Estimated by a model fitted to DFT

Cu3Au(111) in contact with TiSi-terminated Ti5Si3(10−11) by surrogate r2SCAN+rVV10 (remark: this method has passed no lab check, and failed one on pairs that react) => work of interfacial separation per unit area 3.15 J/m²